Machine-learning estimates for materials that may not exist (not first-principles results).

We ran ML-DFT (PBEsol) on cubic BeCo2Nb (No. 225) and found that its ρ(300 K) is 23 μΩ-cm.
When trigonal S2Ti (No. 164) is calculated with ML-r2SCAN meta-GGA, the ρ(300 K) is 82 μΩ-cm.
We ran ML-PBEsol + spin-orbit coupling on cubic Ni2ScSn (No. 225) and found that its ρ(300 K) is 42 μΩ-cm.
When tetragonal Pt4Se (No. 114) is calculated with ML-r2SCAN meta-GGA, the ρ(300 K) is 59 μΩ-cm.
We ran ML-r2SCAN meta-GGA on cubic PrRh3Y (No. 221) and found that its ρ(300 K) is 13 μΩ-cm.
We ran ML-r2SCAN meta-GGA on cubic NiSe (No. 221) and found that its ρ(300 K) is 35 μΩ-cm.
When cubic CaNi (No. 221) is calculated with ML-DFT (PBEsol), the ρ(300 K) is 10 μΩ-cm.
We ran ML-r2SCAN meta-GGA on tetragonal Al6Cu9Pt4Zn3 (No. 139) and found that its ρ(300 K) is 10 μΩ-cm.
We ran ML-DFT (PBEsol) on orthorhombic Mn2RhSn3 (No. 65) and found that its ρ(300 K) is 39 μΩ-cm.
We ran ML-r2SCAN meta-GGA on HfMg2Ti2Zn6Cu4 (F-43m) and found that its ρ(300 K) is 49 μΩ-cm.
When hexagonal Ge6Sc6Y (No. 191) is calculated with ML-DFT (PBEsol), the ρ(300 K) is 73 μΩ-cm.
We ran ML-r2SCAN meta-GGA on orthorhombic Hf2IrRe (No. 38) and found that its ρ(300 K) is 20 μΩ-cm.
We ran ML-r2SCAN meta-GGA on Cd3Bi4O12 (Im-3m) and found that its ρ(300 K) is 49 μΩ-cm.
When orthorhombic ordered ScTe0.25S0.75 (No. 71) is calculated with ML-r2SCAN meta-GGA, the ρ(300 K) is 61 μΩ-cm.
We ran ML-r2SCAN meta-GGA on trigonal Cu2OsSc3 (No. 164) and found that its ρ(300 K) is 22 μΩ-cm.
We ran ML-r2SCAN meta-GGA on hexagonal FePd2 (No. 194) and found that its ρ(300 K) is 6 μΩ-cm.